{"formula": "AcAsSe", "sg": "#62", "case": "(031) slab", "xc": "an ML model of the study of adsorption in HSE06+D4 (starting from r2SCAN's structures)", "O adsorption energy (HSE06+D4) [eV]": 0.4}
{"formula": "amorphous As16Se84", "xc": "ML-r2SCAN+D3", "remark": "a learned potential made the glass", "estimated band gap (tail states excluded) [eV]": 1.6}